Rough figures, taken from calculations and perturbed at random.

For vacancy-mediated Sn diffusion on the In sublattice in bixbyite In2O3 (2- charge state), approximate DFT (r2SCAN) gives the migration barrier for 3D percolation as about 2.66 eV.
Method: approximate DFT (r2SCAN); property: E_seg per defect; structure: a (10-15) grain boundary in ruthenium doped interstitially with carbon at position 2; value: about -1.12 eV.
For the Sb–Cl complex (Sb_Si–Cl_i) in Si-I, we find the approximate hybrid DFT (HSE06) metastable (+1/0) thermodynamic transition level above the valence band edge to be about 0.7 eV.
The table lists the approximate DFT (r2SCAN) highest saddle-point energy for solute jumps for Zr migration by the vacancy mechanism in Al2O3 (R-3c, corundum, on Al's site, paired with a vacancy of Al, charge -2) as about 2.0 eV.
What does approximate r2SCAN with HSE06 band edges give for the Schottky barrier to the valence band of NbGe2 on AlN(000-1) (remark: this method failed its lab check)? about 2.97 eV.
